Crystal & Space group & System & Functional & Remark & Result \\
\hline
Zr-Pb-Sn compound Zr5Pb3Sn & P63/mcm & (10-12) slab & ML-r2SCAN & - & work function Φ 3.87 eV \\
non-crystalline Zr-Ca-O-N (cation ratio Zr:Ca = 81:19, N/(N+O) = 0.45) & - & - & ML-r2SCAN with HSE06's shift & a learned potential made the glass; this method failed a lab check & predicted Eg (Tauc) 3.11 eV \\
francium gold chloride (Fr3AuCl6) & Immm & - & ML-r2SCAN+rVV10 & - & predicted bandgap 1.56 eV \\
strontium silver silicide (SrAg5Si2) & Immm & - & ML-r2SCAN & - & plasma energy 4.97 eV \\
Th2GaGe3N9 & P1 & - & ML-r2SCAN & - & shear modulus 71 GPa \\
bismuth gold oxide (Bi4Au2O9) & P-421c & O vacancy & ML-DD-RSH-CAM & further charges may be stable & transition level ε(+/0) measured from the VBM 2.06 eV \\
aluminum antimonide (AlSb) & P63mc & Zn incorporated on the Al sublattice, at the chemical potential limit most favorable to the defect & ML-r2SCAN+rVV10 with HSE06 band edges & further charges may be stable & defect formation enthalpy with the Fermi energy at midgap -0.21 eV \\
CdSe0.125S0.875/In0.375Al0.625As0.75P0.25 heterojunction, strained to InAs0.75P0.25 (001) & - & - & ML-HSE06 + SOC & this method failed a lab check & electron barrier from CdS0.875Se0.125 into In0.375Al0.625As0.75P0.25 0.67 eV \\